Estimates for ideal, clean interfaces

Calculations on Fm-3m Au(110) on R-3m MoB2(10-14) with ML-estimated r2SCAN+rVV10 yield a separation work of 2.5 J m-2.
Calculations on a tetragonal Ta2Se (001)/tetragonal WO3 (001) stack with ML-estimated r2SCAN+rVV10 (remark: this method failed a lab check: work of separation) yield a separation work of 0.38 J m-2.
Calculations on La(111) on Y2SiO5(001) (X2 oxyorthosilicate structure) with ML-estimated r2SCAN+rVV10 (remark: this method failed a lab check: a work of adhesion's change between two substrates) yield an ideal work of separation (W_sep) of 1.39 J m-2.
With ML-estimated r2SCAN+rVV10, we obtain for TiN(001) on CeO2(111) (fluorite structure) (remark: this method failed a lab check: a work of adhesion's change between two substrates) an ideal work of separation (W_sep) of 1.61 J m-2.